Approximate values from a learned model for real and hypothetical materials (not calculations).

ML-HSE06 + spin-orbit coupling gives In0.5Ga0.5As0.875P0.125/In0.25Al0.25Ga0.5As0.8125Sb0.1875 on GaP0.625Sb0.375(110) (remark: this method failed a lab check) a conduction-band offset (In0.25Al0.25Ga0.5As0.8125Sb0.1875 minus In0.5Ga0.5As0.875P0.125) of 0.32 eV. ML-HSE06 + spin-orbit coupling predicts that a Zn0.25Mg0.75S0.8125Se0.1875/germanium heterostructure (substrate: Si0.25Ge0.75(110)) (remark: this method failed a lab check) has a conduction-band offset (Ge minus Zn0.25Mg0.75S0.8125Se0.1875) of -0.31 eV. ML-HSE06 + spin-orbit coupling predicts that In0.9375Al0.0625As0.875Sb0.125/In0.5Al0.5As0.9375Sb0.0625 on InAs(001) (remark: this method failed a lab check) has a conduction-band offset (In0.5Al0.5As0.9375Sb0.0625 minus In0.9375Al0.0625As0.875Sb0.125) of 0.51 eV. ML-HSE06 + spin-orbit coupling predicts that an In0.3125Ga0.6875As0.75Sb0.25/In0.0625Ga0.9375As0.25Sb0.75 heterostructure (substrate: AlAs0.0625Sb0.9375(001)) (remark: this method failed a lab check) has a conduction-band offset (In0.0625Ga0.9375As0.25Sb0.75 minus In0.3125Ga0.6875As0.75Sb0.25) of 0.39 eV. ML-HSE06 + spin-orbit coupling gives Al0.125Ga0.875As/GaAs0.25P0.75 on Hg0.0625Zn0.9375S(110) (remark: this method failed a lab check) a conduction-band offset (GaAs0.25P0.75 minus Al0.125Ga0.875As) of 0.16 eV. ML-HSE06 + spin-orbit coupling predicts that In0.4375Al0.5625As0.25Sb0.75/Al0.5Ga0.5As on InP(001) (remark: this method failed a lab check) has a conduction-band offset (Al0.5Ga0.5As minus In0.4375Al0.5625As0.25Sb0.75) of -0.18 eV. ML-HSE06 + spin-orbit coupling predicts that In0.3125Ga0.6875As/Hg0.0625Zn0.9375Se on In0.25Ga0.75As(001) (remark: this method failed a lab check) has a conduction-band offset (Hg0.0625Zn0.9375Se minus In0.3125Ga0.6875As) of 0.36 eV. ML-HSE06 + spin-orbit coupling gives a GaAs1−xSbx (x = 0.1875)/In0.375Al0.625As0.4375P0.5625 heterostructure (substrate: GaAs0.5Sb0.5(001)) (remark: this method failed a lab check) a conduction-band offset (In0.375Al0.625As0.4375P0.5625 minus GaAs0.8125Sb0.1875) of 0.43 eV. ML-HSE06 + spin-orbit coupling gives an AlxGa1−xAs (x = 0.125)/Hg0.1875Cd0.3125Mg0.5S0.3125Se0.6875 heterostructure (substrate: ZnSe0.8125Te0.1875(001)) (remark: this method failed a lab check) a conduction-band offset (Hg0.1875Cd0.3125Mg0.5S0.3125Se0.6875 minus Al0.125Ga0.875As) of -0.37 eV. ML-HSE06 + spin-orbit coupling predicts that an In0.9375Al0.0625As0.875P0.125/AlAs1−xSbx (x = 0.25) heterostructure (substrate: InAs(001)) (remark: this method failed a lab check) has a conduction-band offset (AlAs0.75Sb0.25 minus In0.9375Al0.0625As0.875P0.125) of 0.76 eV. ML-HSE06 + spin-orbit coupling predicts that an In0.3125Ga0.6875As0.75Sb0.25/Al0.25Ga0.75As0.5Sb0.5 heterostructure (substrate: InP(001)) (remark: this method failed a lab check) has a conduction-band offset (Al0.25Ga0.75As0.5Sb0.5 minus In0.3125Ga0.6875As0.75Sb0.25) of 0.56 eV. ML-HSE06 + spin-orbit coupling predicts that a CdxMg1−xSe (x = 0.3125)/HgxMg1−xS (x = 0.6875) heterostructure (substrate: InP(001)) (remark: this method failed a lab check) has a conduction-band offset (Hg0.6875Mg0.3125S minus Cd0.3125Mg0.6875Se) of -1.15 eV. ML-HSE06 + spin-orbit coupling gives In0.6875Al0.3125P/GaAs0.375P0.625 on Al0.8125Ga0.1875P(001) (remark: this method failed a lab check) a conduction-band offset (GaAs0.375P0.625 minus In0.6875Al0.3125P) of 0.32 eV. ML-HSE06 + spin-orbit coupling gives InAs/GaP0.375Sb0.625 on InP(001) (remark: this method failed a lab check) a conduction-band offset (GaP0.375Sb0.625 minus InAs) of 0.87 eV. ML-HSE06 + spin-orbit coupling gives Al0.5625Ga0.4375N/In0.0625Al0.9375N on GaN(0001) (remark: this method failed a lab check) a conduction-band offset (In0.0625Al0.9375N minus Al0.5625Ga0.4375N) of 0.32 eV. ML-HSE06 + spin-orbit coupling gives In0.8125Ga0.1875As0.6875P0.3125/In0.8125Al0.1875P on InP(001) (remark: this method failed a lab check) a conduction-band offset (In0.8125Al0.1875P minus In0.8125Ga0.1875As0.6875P0.3125) of 0.54 eV. ML-HSE06 + spin-orbit coupling gives GaP0.5Sb0.5/Hg0.125Mg0.875S on GaAs0.625P0.375(110) (remark: this method failed a lab check) a conduction-band offset (Hg0.125Mg0.875S minus GaP0.5Sb0.5) of 0.02 eV. ML-HSE06 + spin-orbit coupling gives a GaAs1−xPx (x = 0.0625)/InxAl1−xAs (x = 0.75) heterostructure (substrate: InAs(001)) (remark: this method failed a lab check) a conduction-band offset (In0.75Al0.25As minus GaAs0.9375P0.0625) of 0.11 eV. ML-HSE06 + spin-orbit coupling gives a Hg0.1875Zn0.25Cd0.4375Mg0.125Te/cadmium telluride heterostructure (substrate: Hg0.0625Cd0.9375Te(001)) (remark: this method failed a lab check) a conduction-band offset (CdTe minus Hg0.1875Zn0.25Cd0.4375Mg0.125Te) of 0.07 eV. ML-HSE06 + spin-orbit coupling predicts that a Si1−xGex (x = 0.4375)/aluminum arsenide heterostructure (substrate: Ge(110)) (remark: this method failed a lab check) has a conduction-band offset (AlAs minus Si0.5625Ge0.4375) of 0.18 eV. ML-HSE06 + spin-orbit coupling predicts that an indium arsenide/InxAl1−xSb (x = 0.5625) heterostructure (substrate: In0.1875Ga0.8125Sb(110)) (remark: this method failed a lab check) has a conduction-band offset (In0.5625Al0.4375Sb minus InAs) of 1.34 eV. ML-HSE06 + spin-orbit coupling gives an InxGa1−xP (x = 0.4375)/InxGa1−xAs (x = 0.1875) heterostructure (substrate: GaAs(001)) (remark: this method failed a lab check) a conduction-band offset (In0.1875Ga0.8125As minus In0.4375Ga0.5625P) of -0.40 eV. ML-HSE06 + spin-orbit coupling gives GaAs0.6875Sb0.3125/GaAs0.625P0.375 on Si(110) (remark: this method failed a lab check) a conduction-band offset (GaAs0.625P0.375 minus GaAs0.6875Sb0.3125) of 0.32 eV. ML-HSE06 + spin-orbit coupling gives an In0.75Ga0.25As0.1875P0.8125/InxAl1−xSb (x = 0.125) heterostructure (substrate: GaSb(110)) (remark: this method failed a lab check) a conduction-band offset (In0.125Al0.875Sb minus In0.75Ga0.25As0.1875P0.8125) of 1.20 eV. ML-HSE06 + spin-orbit coupling gives an InxGa1−xAs (x = 0.25)/InxGa1−xAs (x = 0.4375) heterostructure (substrate: Al0.1875Ga0.8125As0.125P0.875(001)) (remark: this method failed a lab check) a conduction-band offset (In0.4375Ga0.5625As minus In0.25Ga0.75As) of -0.15 eV. ML-HSE06 + spin-orbit coupling gives an AlxIn1−xN (x = 0.5)/InxGa1−xN (x = 0.1875) heterostructure (substrate: AlN(0001)) (remark: this method failed a lab check) a conduction-band offset (In0.1875Ga0.8125N minus Al0.5In0.5N) of 0.07 eV. ML-HSE06 + spin-orbit coupling gives an In0.3125Al0.4375Ga0.25N/AlxGa1−xN (x = 0.9375) heterostructure (substrate: ZnO(0001)) (remark: this method failed a lab check) a conduction-band offset (Al0.9375Ga0.0625N minus In0.3125Al0.4375Ga0.25N) of 1.52 eV. ML-HSE06 + spin-orbit coupling gives a ZnxCd1−xSe (x = 0.625)/In0.25Al0.75As0.3125P0.6875 heterostructure (substrate: GaAs(001)) (remark: this method failed a lab check) a conduction-band offset (In0.25Al0.75As0.3125P0.6875 minus Zn0.625Cd0.375Se) of 0.37 eV. ML-HSE06 + spin-orbit coupling gives a GaAs1−xSbx (x = 0.75)/indium antimonide heterostructure (substrate: In0.3125Ga0.6875Sb(001)) (remark: this method failed a lab check) a conduction-band offset (InSb minus GaAs0.25Sb0.75) of 0.24 eV. ML-HSE06 + spin-orbit coupling gives a cadmium telluride/In0.0625Al0.1875Ga0.75As heterostructure (substrate: AlP(001)) (remark: this method failed a lab check) a conduction-band offset (In0.0625Al0.1875Ga0.75As minus CdTe) of 0.57 eV. ML-HSE06 + spin-orbit coupling predicts that AlP/GaSb on GaAs(110) (remark: this method failed a lab check) has a conduction-band offset (GaSb minus AlP) of 0.13 eV. ML-HSE06 + spin-orbit coupling gives an InxGa1−xSb (x = 0.1875)/Al0.6875Ga0.3125As0.5625Sb0.4375 heterostructure (substrate: AlAs0.3125Sb0.6875(001)) (remark: this method failed a lab check) a conduction-band offset (Al0.6875Ga0.3125As0.5625Sb0.4375 minus In0.1875Ga0.8125Sb) of 0.20 eV.